# Output of a DFT surrogate for materials that may not exist (not calculations)

Calculations on amorphous Al59Mg41 oxynitride with 11% N with ML-r2SCAN+rVV10 (remark: a learned potential made the glass) yield a mass density of 3.00 g/cm3. Calculations on VRu8Lu15O48 (P1) with ML-r2SCAN meta-GGA yield a ΔE_f of -2.57 eV per atom. With ML-r2SCAN meta-GGA, we obtain for Co4Be3Ce3Ge8 (Pmma) a resistivity ρ at 300 K of 58 micro-ohm cm. Calculations on non-crystalline Ga10Ge43Se47 with ML-r2SCAN meta-GGA (remark: a learned potential made the glass) yield a static relative permittivity of 20.1. With ML-r2SCAN+D3, we obtain for amorphous As15Ga17Se68 (remark: a learned potential made the glass) an energy of formation (E_form) of -0.22 eV per atom. Calculations on HfCa2Ge3N6 (P63/mmc) with ML-r2SCAN meta-GGA yield a modulus of rigidity of 96 GPa. Calculations on the (103) face of Co8Mn7Lu8YGe16 (P4/nmm) with ML-r2SCAN meta-GGA yield a surface formation energy of 1.48 J/m^2. Calculations on the (10-17) face of La2PSe (R-3m) with ML-r2SCAN+rVV10 yield a workfunction of 2.91 eV. Calculations on non-crystalline SiO2-HfO2-La2O3-Ta2O5 (42.9 mol% HfO2, 10.7 mol% La2O3 and 2.3 mol% Ta2O5, balance SiO2) with ML-r2SCAN+rVV10 (remark: a learned potential made the glass) yield a Young's modulus of 91 GPa. With ML-r2SCAN+rVV10 with HSE06 band edges, we obtain for Cu3Au(111)/quartz-structured GeO2(0001) an n-SBH of 0.52 eV. Calculations on a-HfO2 with a Pd3Si overlayer with ML-r2SCAN meta-GGA (remark: a learned potential made the glass; this method failed a lab check) yield a Φ_m,eff of 4.46 eV. Calculations on BaZrO3(100)/LiZnN(110) with ML-r2SCAN+rVV10 with HSE06 band edges yield a valence band discontinuity ΔE_v (positive if higher in BaZrO3) of -2.13 eV. Calculations on Co7LaCa21O31 (P6422) with ML-r2SCAN0 yield an electronic part of the relative permittivity (ε_el) of 3.72. Calculations on Zn2TeS (Pna21) with ML-r2SCAN+rVV10 yield a static dielectric constant ε_0 of 9.6. Calculations on non-crystalline Si0.59Sc0.35Al0.06OxNy (N/(N+O) = 0.09) with an ML model of a learned potential yield a mass density of 2.82 g/cm3. Calculations on the (010) face of TlMgAgTe3 (Cm) with ML-r2SCAN meta-GGA yield an ionization potential of 5.37 eV. With ML-r2SCAN meta-GGA, we obtain for the (010) face of W3TaB4 (Cm) a workfunction of 4.44 eV. With ML-r2SCAN+rVV10 with HSE06 band edges, we obtain for monolayer BiOCl on VTe2 (remark: this method failed a lab check) an n-SBH of 0.18 eV. With ML-r2SCAN+rVV10, we obtain for Tl6SeAt4 (P4/mnc) (remark: without LO-TO splitting) a highest phonon wavenumber at q = 0 (without LO–TO splitting) of 128 cm⁻¹. Calculations on Ti3CaO7 (P21/m) with ML-r2SCAN meta-GGA yield an electronic part of the relative permittivity at the r²SCAN level of 4.91. Calculations on Sn2SSe (Aea2) with ML-HSE06 hybrid DFT yield a predicted band gap of 0.85 eV. Calculations on amorphous SiO2/HfO2 with an oxide layer of 75% V and 25% Ba with ML-r2SCAN meta-GGA (remark: a learned potential made the glass; this method failed a lab check; the HfO2 is largely crystalline) yield a gate threshold voltage shift of -0.594 V. Calculations on Ag8Br(InC4N4)7(CN)4 (Cm) with ML-r2SCAN meta-GGA yield a modulus of rigidity of 5.9 GPa. With ML-r2SCAN with HSE06 band edges, we obtain for PdTe2 on ZnO(000-1) (remark: this method failed a lab check) an n-SBH of 1.53 eV. Calculations on a-Al2O3 with a TlMo overlayer, with 7 interfacial O atoms per nm² with ML-r2SCAN meta-GGA (remark: a learned potential made the glass) yield an unrelaxed work of separation of 1.87 J/m^2. With ML-r2SCAN meta-GGA, we obtain for the (103) surface of MoTa2C2 (Immm) a ΔE_ads(H2O) at the r²SCAN level of -0.79 eV. Calculations on F on Se's site in CdSe (P63mc) with ML-r2SCAN+rVV10 with HSE06 band edges (remark: further charges may be stable) yield a (0/+) level relative to the valence band maximum of 1.55 eV. Calculations on Al2ScN3 (Cmc21) with ML-r2SCAN meta-GGA (remark: without LO-TO splitting) yield a highest phonon wavenumber at q = 0 (without LO–TO splitting) of 769 cm⁻¹. Calculations on NiSrPd2O6 (R3) with ML-HSE06 hybrid DFT yield a predicted band gap of 2.28 eV. Calculations on Tl2SeBr2Cl4 (I4/m) with ML-r2SCAN+rVV10 yield a m_e* of 0.57 m0. Calculations on RbNa3P4O12 (I-4m2) with ML-HSE06 hybrid DFT yield a predicted band gap of 7.10 eV. Calculations on the (110) surface of BiAg3Se3 (P212121) with ML-r2SCAN meta-GGA yield an ionization potential of 5.44 eV.